At the ML-r2SCAN+rVV10 with HSE06 band edges level, the Pt3Sn(111)–phosphorene monolayer interface (remark: this method failed a lab check) shows an electron barrier of 0.44 eV.